| formula | symmetry | case | method | remark | result |
|---|---|---|---|---|---|
| tetragonal Fe5B2Sb | #140 | - | ML-r²SCAN | - | ΔEf 0.0 eV/atom |
| cubic Hf4Pt2O | #227 | (211) facet | ML-GGA-PBEsol | - | surface energy γ 2.2 J/m^2 |
| BaO–Na2O–ZnO glass (54.5 mol% BaO, 21.2 mol% Na2O, 24.2 mol% ZnO) | - | - | ML-r2SCAN+rVV10 | a learned potential made the glass | energy of formation -2.2 eV/atom |
| monoclinic Ti3Al7 | #12 | - | ML-r²SCAN | - | ΔEf -0.4 eV/atom |
| Yb on top of GaN(10-10) | - | - | ML-r2SCAN with HSE06 band edges | this method failed a lab check | Schottky barrier to the conduction band 1.0 eV |
| orthorhombic Zr3C | #62 | (001) facet | ML-RPBE | - | E_ads(O) from RPBE -3.3 eV |
| amorphous Ti57Nb29Si8La6 oxide | - | - | ML-r2SCAN with HSE06's shift | a learned potential made the glass; this method failed a lab check | predicted band gap energy by the Tauc method 4.1 eV |
| trigonal BaPtTeO6 | #149 | temp. 300 K | ML-r²SCAN | - | isotopically pure lattice thermal conductivity 9 W/m-K |
| monoclinic Ag3Au2In2 | #12 | (110) facet | ML-r²SCAN | - | work function φ 4.3 eV |
| orthorhombic Y2Fe3Al9 | #63 | - | ML-r²SCAN | without LO-TO splitting | highest-frequency Γ mode without LO–TO splitting 388 1/cm |
| Ag(100)/BiOI monolayer | - | - | ML-r2SCAN+rVV10 with HSE06 band edges | this method failed a lab check | Schottky barrier to the conduction band -0.6 eV |
| rhombohedral LuInS2 | #166 | neutral S vacancy, at the S-rich extreme | ML-r2SCAN+rVV10 | - | E_f 4.2 eV |